# Output of a DFT surrogate for possibly hypothetical materials

Q: What does ML-r2SCAN+rVV10 give for the (21-1) surface of AuSbS2 (P21/c)?
A: The IP is 5.58 eV.